Machine-learning estimates, not calculations

1. Nb3B2(100) (P4/mbm) on KLaTe2(01-12) (R-3m): ML-predicted r2SCAN+rVV10 (remark: this method failed a lab check: work of separation) work of separation 1.22 J/m²
2. AgScO2(0001) (R-3m) on RbSmS2(0001) (R-3m): ML-predicted r2SCAN+rVV10 work of separation 1.13 J/m²
3. Zr3Al3C5(0001) (P63/mmc) on Y5Si3(0001) (P63/mcm): ML-predicted r2SCAN+rVV10 work of separation 2.47 J/m²
4. Cu3Al(100) (Pmmn) on Co2FeAl(110) (Fm-3m): ML-predicted r2SCAN+rVV10 work of separation 3.55 J/m²
5. VB(010) (Cmcm) on AuSn(0001) (P63/mmc): ML-predicted r2SCAN+rVV10 work of separation 3.47 J/m²
6. CoAl2O4(100) (Fd-3m) on CaSnO3(010) (Pnma): ML-predicted r2SCAN+rVV10 work of separation 2.68 J/m²
7. Cu2SnTe3(121) (Imm2) on W5Si3(101) (I4/mcm): ML-predicted r2SCAN+rVV10 work of separation 2.43 J/m²
8. PdSe2(001) (Pbca) on RuSe2(100) (Pa-3): ML-predicted r2SCAN+rVV10 work of separation 0.85 J/m²